Zr<sub>9</sub>In<sub>3</sub>CoRu (P2<sub>1</sub>/m, No. 11) was studied in ML-r2SCAN meta-GGA, where its electronic density of states at the Fermi level N(E<sub>F</sub>) equals 0.8 per eV per atom. Within ML-r2SCAN meta-GGA, Cr<sub>3</sub>Al<sub>2</sub>Ge<sub>4</sub> (Fdd2, No. 43) is found to have an electronic density of states at the Fermi level N(E<sub>F</sub>) of 0.31 per eV per atom.